Rough figures, taken from calculations and perturbed at random.

The pairing energy for neutral pair from neutral constituents (isolated defects minus complex) for interstitial C next to interstitial C in 4H-SiC (P63mc), according to approximate HSE06 hybrid DFT, is 5.7 eV.
System: a pair made of indium replacing gallium and hafnium replacing gallium (InGa–HfGa) in beta-gallium sesquioxide; functional: approximate HSE06 hybrid DFT; pairing energy for n-type limit, E_F = E_c (isolated defects minus complex): about 0.5 eV.
For vacancy-assisted diffusion of substitutional yttrium on germanium sites in rutile germanium(IV) oxide (P4_2/mnm, No. 136, net charge -5) (remark: The guest and the vacancy have formal charges of one sign, so they may repel, and be kept together only by the definition), the highest solute-jump saddle-point energy E_sp at the approximate r2SCAN meta-GGA level of theory is 2.1 eV.
Entry for Al on Hf's site next to a vacancy of O in monoclinic HfO2 (P21/c): approximate r2SCAN meta-GGA lowest total energy found for defects 4.98 Å apart minus that of the nearest pair in the +1 charge state = 0.8 eV.
The approximate HSE06 hybrid DFT number for the segregation energy from bulk Si0.5Ge0.5 of indium occupying Ge or Si lattice sites at the interface of Si0.5Ge0.5 on (110)-oriented silicon (1.19 x 10^14 cm^-2) (remark: the alloy is an ordered stand-in) is 0.02 eV.
Evaluating the highest solute-jump saddle-point energy E_sp for vacancy-assisted diffusion of substitutional germanium on indium sites in bixbyite diindium trioxide (Ia-3, No. 206, doubly negative) with approximate r2SCAN meta-GGA gives 2.11 eV.
With exchange and correlation described by approximate HSE06 hybrid DFT, the 3D migration barrier for Ge_i diffusion in zinc-blende ZnSe (F-43m, No. 216, net charge 0) is 0.7 eV.
Going by approximate r²SCAN+rVV10 with HSE06 band edges, the valence band offset ΔE_v (positive if lower in WTeS) for WTeS/MoSeTe bilayer (remark: this method failed a lab check: barrier for holes) should be 1.16 eV.
The approximate HSE06 hybrid DFT functional places the pairing energy for neutral pair from neutral constituents (isolated defects minus complex) for a pair made of oxygen replacing nitrogen and carbon replacing nitrogen (ON–CN) in wurtzite gallium mononitride (P6_3mc, No. 186) at about 3.13 eV.
With exchange and correlation described by approximate r2SCAN meta-GGA, the 3D migration barrier for Li_i diffusion in bixbyite scandium sesquioxide (Ia-3, No. 206, singly positive) is 0.24 eV.
Q: What is the approximate r2SCAN meta-GGA dopant energy when replacing antimony in the seventh atomic layer on the GaSb side, referenced to the principal interface site for C substituting for Sb at the InAs/GaSb(001) heterointerface (1.33 x 10^14 cm^-2)? A: about 0.13 eV.
When InOCl/MoSSe bilayer (remark: this method failed a lab check: barrier for holes) is treated with approximate r²SCAN+rVV10 with HSE06 band edges, the valence band offset ΔE_v (positive if lower in InOCl) is 3.4 eV.
Property: work of separation W_sep without relaxation; system: largely disordered NiSc on amorphous ZrO2 (remark: a learned potential made the glass); approximate r2SCAN meta-GGA value: 4.66 J/m2.
In this work, the 3D migration barrier for Pt_i diffusion in diamond-cubic elemental silicon (Fd-3m, No. 227, net charge 0) at the approximate HSE06 hybrid DFT level is about 0.5 eV.
The electron barrier height shift that approximate HSE06 + spin-orbit coupling assigns to the B-doped a-Ti0.50Si0.50/Si contact (sample 3, dopant on Si site 1 in plane 5, with 4 Si neighbors) is 0.91 eV.
Approximate r2SCAN meta-GGA acceptor ionization energy (0/-) for a pair made of an oxygen self-interstitial and tungsten replacing hafnium (O_i–W_Hf) in HfZrO4 (hafnium zirconate) (Pc, No. 7, chemically ordered alloy): 2.4 eV.
Based on approximate HSE06 hybrid DFT, the conduction band offset ΔE_c (positive if lower in Si) for the heterojunction formed by GaP on (001)-oriented Si is estimated at 0.3 eV.
The valence band offset ΔE_v (positive if lower in In0.125Al0.1875Ga0.6875Sb) that approximate HSE06 + spin-orbit coupling assigns to the interface of GaSb with In0.125Al0.1875Ga0.6875Sb on GaSb(001) is about 0.1 eV.
